Rough figures, taken from calculations and perturbed at random.

The approximate r²SCAN+rVV10 result for the work of separation of a film of trigonal SnSe2 (0001) on cubic MgSe (100) is about 0.25 J/m2.
At the approximate HSE06 level, the ΔEm for migration in the (0 0 1) plane for Cl migration by the interstitial mechanism in WS2 (P63/mmc, bulk 2H, charge -1) (remark: r2SCAN's barrier changed by -0.32 eV from the smaller supercell to the larger, so it may not be converged in the cell's size) is 1.58 eV.
For a system consisting of a vertical MoSeS/ZrSe2 heterostructure of monolayers (remark: this method failed a lab check: barrier for holes), the approximate r²SCAN+rVV10 with HSE06 band edges hole barrier from the bottom layer into the top layer is about 0.8 eV.
The approximate HSE06 result for the donor ionization energy (1+/0) of the Zr_Al–Hf_Al complex in 2H-aluminium nitride is 2.20 eV.
At the approximate HSE06 level, the (2+/1+) CTL above the VBM for the Li_i–Mn_Ga complex in wurtzite gallium(III) nitride is 0.01 eV.
The approximate HSE06 result for the binding energy of the complex (neutral defects, energy released on pairing) of S on Ge's site next to interstitial F in diamond-cubic Ge (Fd-3m) is 0.82 eV.
Checked the approximate r²SCAN+rVV10 with HSE06 band edges hole barrier from the bottom layer into the top layer for a vertical PtSTe/SnS heterostructure of monolayers (remark: this method failed a lab check: barrier for holes) and got about -0.35 eV.
Evaluating the E_mig for 3D diffusion for interstitial Cr diffusion in zincblende zinc(II) selenide (q=+2, unpaired electrons: 4) with approximate r2SCAN gives 0.12 eV.
The approximate PBE0 number for the binding energy of the complex ((B_Si–O_i)^{3-} from B_Si^{1-} + O_i^{2-}, energy released on pairing) of B on Si's site next to interstitial O in β-Si3N4 (P63/m) (remark: the host may rearrange around B_Si–O_i(-3); B_Si–O_i can rearrange into a lower defect; the host may rearrange around O_i(-2)) is about -0.55 eV.
